Estimates, from a fitted model

For each compound: ML-estimated atomic volume Ω [Å³ per atom]; ML-estimated total thermal conductivity [W/(m K)]; ML-estimated Debye temperature θ_D [K]; ML-estimated shear modulus [GPa]; ML-estimated enthalpy of formation ΔH_f [eV/atom]
Cs₂Ca₃In₂H₃I₁₁ = 36.8, 0.46, 113, 6.8, -1.19
AlB₂Au [Fm3̄m] = 11.34, 44, 369, 72, -0.04
Sn1.5741Zr0.0159Bi1.94Te5 = 32.7, 0.60, 155, 17.7, -0.27
Hf₃Ir₄SnB₂ = 14.91, 10, 284, 108, -0.88
Na₂Ag₄S₃ = 20.2, 0.51, 205, 15.8, -0.52
Na₂MnF₅ = 12.99, 2.2, 376, 22.5, -2.94
MnB₀.₉N₀.₁C₅Cl₂O₅ = 17.50, 3.0, 269, 9.1, -0.99
PtPd₃ = 14.79, 66, 268, 56, -0.03
Cu₂Sn(AsS₃)₂ [P3̄] = 21.2, 1.1, 249, 19.7, -0.32
K6Ir2S6Se = 27.4, 1.2, 193, 11.5, -1.05
Na₆Mo₂ClO₇F₃ = 15.18, 1.7, 322, 19.2, -2.35
Cs₅O₁₂Pt₃ = 20.4, 1.8, 170, 12.2, -1.00
NaCuMnS₂ = 18.35, 1.7, 290, 24.9, -0.93
Sb₆Te₂F₃ = 26.4, 0.9, 175, 15.5, -0.82
KSbHCl₃O₁₀ = 15.39, 1.1, 220, 9.0, -0.55
ZnAgCr₄S₈ = 18.17, 2.8, 322, 35.2, -0.85
NbSn3 = 22.8, 7.3, 226, 42.2, -0.18
SrZn2H16Cl6O8 = 12.44, 1.1, 287, 10.8, -1.28
K₂PdN₂ = 19.81, 3.2, 266, 18.7, -0.20
VNbSb = 17.90, 8, 298, 60, -0.30
Cs₂CuSiW₂O₁₀ = 15.68, 1.6, 296, 32.0, -2.30
Li4CuTe3O12 = 10.72, 3.6, 476, 52, -1.60
Na₄K₃₀Se₂O₂₃ = 19.89, 1.4, 300, 14.9, -1.47
AlH₁₀Pt₆C₂I₂O₁₂ = 13.54, 1.9, 224, 14.7, -0.92